ML-r²SCAN+rVV10 predicts that Cr (110) on a WO2 (100) substrate (remark: this method failed a lab check) has a separation work of 2.7 J m-2.

ML-r²SCAN and r²SCAN+rVV10 predicts that monoclinic Sc3BiO6 [No. 7] has an ε∞ of 5.1.